Surrogate-model predictions

Within ML-r²SCAN+rVV10, YB4 (100) on FePt (100) is found to have a work of interfacial separation of 3.03 J m⁻².

Th (111) on ZrIr3 (111) was studied in ML-r²SCAN+rVV10, where its work of interfacial separation equals 4.06 J m⁻².

V3B2 (201) on Ba2ZrO4 (001) was studied in ML-r²SCAN+rVV10 (remark: this method failed a lab check: work of separation), where its work of interfacial separation equals 1.15 J m⁻².

Within ML-r²SCAN+rVV10, I-42m Cu2ZnGeS4(001) on Pmc21 AlGaN2(100) [wurtzite (11-20)] is found to have a work of interfacial separation of 1.48 J m⁻².

Au (100) on BaS3 (100) was studied in ML-r²SCAN+rVV10 (remark: this method failed a lab check: work of separation), where its work of interfacial separation equals 0.95 J m⁻².

Within ML-r²SCAN+rVV10, LaCd (110) on rhombohedral BaTiO3 (11-20) (remark: this method failed a lab check: work of separation) is found to have a work of interfacial separation of 2.29 J m⁻².

Within ML-r²SCAN+rVV10, LaN (100) on ScPtSb (110) is found to have a work of interfacial separation of 1.34 J m⁻².

Within ML-r²SCAN+rVV10, Fm-3m RbH(100) on I-4 ZnIn2Se4(100) is found to have a work of interfacial separation of 0.23 J m⁻².

Nd2O2Te (103) on SrF2 (110) was studied in ML-r²SCAN+rVV10, where its work of interfacial separation equals 0.77 J m⁻².

the interface between Al (001) and anti-anatase-type Mo2N (100) was studied in ML-r²SCAN+rVV10 (remark: this method has passed no lab check, and failed one on pairs that react), where its work of separation (WoS) equals 2.86 J m⁻².

LaGa2 (10-12) on NbPd3 (001) was studied in ML-r²SCAN+rVV10, where its work of interfacial separation equals 2.94 J m⁻².

MoSi2 (001) on Pd2Si (10-10) was studied in ML-r²SCAN+rVV10, where its work of interfacial separation equals 3.41 J m⁻².